# Estimates from a network trained on simulations for materials that may not exist

Calculations on MnPd3Cu4 in #71 with ML-DFT-r2SCAN yield a phonon free energy F_ph(1000 K) of -402 meV per atom.

Calculations on Cs2LiBiCl6 in Fm-3m with ML-r2SCAN+rVV10 yield a phonon free energy F_ph(1000 K) of -512 meV per atom.

Calculations on YAl2N3 in #9 with ML-DFT-r2SCAN yield a phonon free energy F_ph(1000 K) of -146 meV per atom.

With ML-DFT-r2SCAN, we obtain for osmium ditelluride (OsTe2) in #62 a phonon free energy F_ph(1000 K) of -405 meV per atom.

With ML-r2SCAN+rVV10, we obtain for Hg3ZnTe4 in #215 a phonon free energy F_ph(1000 K) of -582 meV per atom.

With ML-r2SCAN+rVV10, we obtain for SnSO4 in Pnma a phonon free energy F_ph(1000 K) of -216 meV per atom.

Calculations on Li2CoScO4 in #33 with ML-r2SCAN+U yield a phonon free energy F_ph(1000 K) of -169 meV per atom.

Calculations on titanium(III) phosphide (TiP) in #187 with ML-DFT-r2SCAN yield a phonon free energy F_ph(1000 K) of -245 meV per atom.